Estimates, from a fitted model

Regarding Si2Mn, its ML-estimated elastic constant C11 is 344 GPa.
Regarding Cu1.88Li0.12SnS3, its ML-estimated ionisation energy is 5.3 electronvolts.